A fitted model's guesses for materials that may not exist.

According to ML-DFT (r2SCAN), tetragonal TaPtRhHf (I-4m2, No. 119) has a longitudinal sound speed of 4.52 km/s. According to ML-DFT (r2SCAN), tetragonal GaPt6La2 (P-4m2, No. 115) has a longitudinal sound speed of 3.80 km/s. At the ML-DFT (r2SCAN) level, tetragonal CuAgY (I4/mmm, No. 139) shows a longitudinal sound speed of 4.12 km/s. According to ML-r2SCAN+rVV10, orthorhombic yttrium orthovanadate (Imma, No. 74) has a longitudinal sound speed of 6.81 km/s. At the ML-DFT (r2SCAN) level, monoclinic BaMg2As2O8 (P21/c, No. 14) shows a longitudinal sound speed of 5.14 km/s. At the ML-r2SCAN+rVV10 level, orthorhombic SiC6N4H8F6 (Cmmm, No. 65) shows a longitudinal sound speed of 4.46 km/s. According to ML-DFT (r2SCAN), orthorhombic CuCs2F4 (Cmce, No. 64) has a longitudinal sound speed of 3.19 km/s. At the ML-DFT (r2SCAN) level, monoclinic Pt6Pd12GaMg (Pc, No. 7) shows a longitudinal sound speed of 4.41 km/s. According to ML-DFT (r2SCAN), monoclinic Au9Pt3MgEr3 (C2/m, No. 12) has a longitudinal sound speed of 3.40 km/s. At the ML-DFT (r2SCAN) level, rhombohedral AlMn3Y2 (R-3m, No. 166) shows a longitudinal sound speed of 5.01 km/s. According to ML-DFT (r2SCAN), trigonal NiV2Ta4S11 (P3m1, No. 156) has a longitudinal sound speed of 4.57 km/s. At the ML-DFT (r2SCAN) level, tetragonal Zn2BPN4 (I-4, No. 82) shows a longitudinal sound speed of 8.97 km/s. At the ML-DFT (r2SCAN) level, tetragonal AgNaSiF6 (P4/n, No. 85) shows a longitudinal sound speed of 3.94 km/s. According to ML-DFT (r2SCAN), orthorhombic Mn3Tb2Si5 (Cmmm, No. 65) has a longitudinal sound speed of 5.82 km/s. According to ML-DFT (r2SCAN), BaRuPtGe2 (P4/nmm) has a longitudinal sound speed of 4.07 km/s. According to ML-DFT (r2SCAN), tetragonal Ni4ZnP2 (P42/mnm, No. 136) has a longitudinal sound speed of 6.05 km/s. At the ML-DFT (r2SCAN) level, orthorhombic Y4C2Al (Cmcm, No. 63) shows a longitudinal sound speed of 5.83 km/s. According to ML-DFT (r2SCAN), tetragonal AuCaF4 (I4/mcm, No. 140) has a longitudinal sound speed of 4.47 km/s. According to ML-DFT (r2SCAN), orthorhombic Ga6ZnAg (Amm2, No. 38) has a longitudinal sound speed of 3.55 km/s. At the ML-DFT (r2SCAN) level, trigonal PtRuScTa (P-3m1, No. 164) shows a longitudinal sound speed of 4.69 km/s. According to ML-DFT (r2SCAN), Sr2AgBi3Ir6O24 (Cm) has a longitudinal sound speed of 4.39 km/s. At the ML-DFT (r2SCAN) level, monoclinic NiSc3Si3 (C2/m, No. 12) shows a longitudinal sound speed of 7.50 km/s. According to ML-DFT (r2SCAN), orthorhombic Gd3As2S (Immm, No. 71) has a longitudinal sound speed of 4.62 km/s. According to ML-DFT (r2SCAN), trigonal Bi2ScO6 (P-31m, No. 162) has a longitudinal sound speed of 5.37 km/s.